| formula | functional | remark | result |
|---|---|---|---|
| non-crystalline S₀.₃₉Se₀.₃₄Ge₀.₂₇ | ML-r²SCAN+D3 | a learned potential made the glass | estimated bandgap without tail states 2.07 eV |
| non-crystalline S₀.₅₇Ge₀.₂₈Se₀.₁₂Si₀.₀₃ | ML-r²SCAN+D3 | a learned potential made the glass | estimated bandgap without tail states 2.26 eV |
| non-crystalline Sr₀.₆₃Y₀.₂₁Si₀.₁₆O₁.₂₇ | ML-HSE06 hybrid DFT | a learned potential made the glass | estimated energy gap including band tails 4.41 eV |
| non-crystalline Ge₀.₆₈Te₀.₁₉Si₀.₁₃ | ML-r²SCAN+D3 | a learned potential made the glass | estimated bandgap without tail states 1.21 eV |
| amorphous Si17C31Ga14Te38 | ML-HSE06 hybrid DFT | a learned potential made the glass | estimated bandgap without tail states 1.92 eV |
| non-crystalline Se₀.₈Ge₀.₁₃Sb₀.₀₇ | ML-r²SCAN+D3 | a learned potential made the glass | estimated bandgap without tail states 1.56 eV |
| non-crystalline silicon lanthanum yttrium oxynitride (Si₀.₅₄La₀.₃₆Y₀.₁O₁.₂₂₂N₀.₃₆₅) | ML-HSE06 hybrid DFT | a learned potential made the glass | estimated energy gap including band tails 4.46 eV |
| non-crystalline silicon tantalum yttrium oxynitride (Si₀.₅Ta₀.₂₈Y₀.₂₂O₁.₀₁₅N₀.₆₇₇) | ML-r2SCAN meta-GGA | a learned potential made the glass | estimated energy gap including band tails 2.74 eV |